Surrogate-model predictions

According to estimated r²SCAN+rVV10, TaIr3 (100) [Pm-3m] on top of ErMg (100) [Pm-3m] has a work of separation of 4.73 J/m².
At the estimated r²SCAN+rVV10 level, I4/mmm Ca4As2O(001) on Fm-3m LiF(100) shows a work of separation of 0.43 J/m².
At the estimated r²SCAN+rVV10 level, HoTl (111) [Pm-3m] on top of Sc3InN (100) [Pm-3m] shows a work of separation of 2.35 J/m².
According to estimated r²SCAN+rVV10, PbF2 (110) [Fm-3m] on top of Cu2O (111) [Pn-3m] has a work of separation of 0.76 J/m².